Na6Zn2(CO3)4(SO4) (Fd-3) was studied in ML-DFT-r2SCAN (remark: without LO-TO splitting), where its top zone-centre optical mode equals 1525 cm-1.
CoAsTe (P213) was studied in ML-DFT-r2SCAN (remark: without LO-TO splitting), where its top zone-centre optical mode equals 273 cm-1.